These notes report only estimates from a machine-learned model of what the named methods would give, not calculations or measurements. Some random noise has been added.

Q: What is the ML-predicted r2SCAN segregation energy for the Ir/SiGe(110) heterointerface hosting a single S interstitial (remark: an idealized interface)? A: -2.0 eV.
According to ML-predicted r2SCAN, the dopant segregation energy (positive if the dopant prefers the semiconductor interior to every interface site) for a single Au interstitial in the interfacial region of Mo3Ge/Si(111) (remark: an idealized interface) equals -2.59 eV.
The ML-predicted r2SCAN prediction for the segregation energy (dopant energy at the best interface site minus that inside the semiconductor) of substitutional Sb at the Si(110) face beneath a layer of Mo3Ge (remark: an idealized interface) is -0.72 eV.
ML-predicted HSE06 pair binding energy (neutral charge states, negative if unbound) for the O monovacancy next to the Cl-on-O substitution in SrTiO3: 0.2 eV.
The ML-predicted r2SCAN+rVV10 number for the work of separation of a film of NiAl(110) on γ-LiAlO2-type LiAlO2(100) with Cl at 7.0 atoms per nm² at the interface (remark: this method failed a lab check: a work of adhesion's change between two substrates) is 0.47 J/m2.
